# A fitted model's guesses for known or invented materials (not simulated directly)

ML-r2SCAN with hybrid band edges gives a-Be0.9Ba0.1O in contact with Ga2AsSb (remark: a learned potential made the glass; this method failed a lab check) a conduction-edge offset (Be0.9Ba0.1O1 relative to Ga2AsSb) of 3.38 eV.

ML-r2SCAN with hybrid band edges gives amorphous Si0.6Y0.4O1.1N0.47 on In2AsP (remark: a learned potential made the glass; this method failed a lab check) a conduction-edge offset (Si0.6Y0.4O1.1N0.47 relative to In2AsP) of 3.37 eV.